Approximate values: calculated results with some random noise added.

Approximate HSE06+SOC | In0.9375Al0.0625As0.125P0.875/In0.625Al0.375As0.875P0.125 on InP(001) | CBO (In₀.₆₂₅Al₀.₃₇₅As₀.₈₇₅P₀.₁₂₅ − In₀.₉₃₇₅Al₀.₀₆₂₅As₀.₁₂₅P₀.₈₇₅) | -0.23 eV
Entry for an Al₀.₆₈₇₅Ga₀.₃₁₂₅As₀.₇₅Sb₀.₂₅/Al₀.₉₃₇₅Ga₀.₀₆₂₅As₀.₇₅Sb₀.₂₅ heterostructure grown on GaAs(001): approximate HSE06+SOC CBO (Al₀.₉₃₇₅Ga₀.₀₆₂₅As₀.₇₅Sb₀.₂₅ − Al₀.₆₈₇₅Ga₀.₃₁₂₅As₀.₇₅Sb₀.₂₅) = 0.04 eV.
This section concerns a CdS/Ga₀.₂₅In₀.₇₅P heterostructure grown on InP(110) (remark: this method failed a lab check: barrier for electrons), whose CBO (In₀.₇₅Ga₀.₂₅P − CdS) in approximate HSE06+SOC is about 0.26 eV.
The approximate HSE06+SOC data give the CBO (AlAs₀.₃₁₂₅Sb₀.₆₈₇₅ − AlSb) for an AlSb/AlSb₀.₆₈₇₅As₀.₃₁₂₅ heterostructure grown on GaSb(110) as about -0.4 eV.
The CBO (Al₀.₆₂₅Ga₀.₃₇₅P₀.₇₅Sb₀.₂₅ − Ge) for a Ge/Al₀.₆₂₅Ga₀.₃₇₅P₀.₇₅Sb₀.₂₅ heterostructure grown on Ge(110) (remark: this method failed a lab check: barrier for electrons), according to approximate HSE06+SOC, is -0.13 eV.
For a β-In₀.₅Al₀.₅GaO₃/β-In₀.₅Al₁.₅O₃ heterostructure grown on β-Al₁.₂₅In₀.₅Ga₀.₂₅O₃(001), approximate dielectric-dependent hybrid+SOC gives the CBO (β-Al₁.₅In₀.₅O₃ − β-Al₀.₅In₀.₅GaO₃) as about 1.0 eV.
The table lists the approximate HSE06+SOC CBO (Hg₀.₃₁₂₅Zn₀.₆₈₇₅Se₀.₅Te₀.₅ − GaSb) for a GaSb/Hg₀.₃₁₂₅Zn₀.₆₈₇₅Se₀.₅Te₀.₅ heterostructure grown on GaSb(110) (remark: this method failed a lab check: barrier for electrons) as about -0.38 eV.
Within the approximate dielectric-dependent hybrid+SOC approximation, the CBO (KTaO₃ − KNbO₃) for a KNbO₃/KTaO₃ heterostructure grown on KTaO₃(001) (remark: this method failed a lab check: barrier for electrons) takes the value about 0.50 eV.
Question: For a Ge₀.₄₀₆₂₅Si₀.₅₉₃₇₅/Ge₀.₂₅Si₀.₇₅ heterostructure grown on Si(001), what is the CBO (Si₀.₇₅Ge₀.₂₅ − Si₀.₅₉₃₇₅Ge₀.₄₀₆₂₅) in approximate HSE06+SOC? Answer: -0.13 eV.
Approximate HSE06+SOC CBO (InSb − Cd₀.₈₇₅Mg₀.₁₂₅Se₀.₂₅Te₀.₇₅) for Cd0.875Mg0.125Se0.25Te0.75/InSb on InSb(110) (remark: this method failed a lab check: barrier for electrons): -0.39 eV.
The approximate dielectric-dependent hybrid+SOC prediction for the CBO (CaHf₀.₅Sn₀.₅O₃ − BiAlO₃) of a BiAlO₃/CaSn₀.₅Hf₀.₅O₃ heterostructure grown on BiAl₀.₇₅Y₀.₂₅O₃(001) (remark: this method failed a lab check: barrier for electrons) is 3.1 eV.
Checked the approximate HSE06+SOC CBO (ZnSe − Hg₀.₅₆₂₅Zn₀.₄₃₇₅S) for a Zn₀.₄₃₇₅Hg₀.₅₆₂₅S/ZnSe heterostructure grown on GaAs(001) and got about 1.3 eV.
